Estimates, from a fitted model

Mg1 P1, ML-estimated melting point: 1714 kelvin (RT)
thallium triiodide, ML-estimated melting point: 624 kelvin (RT)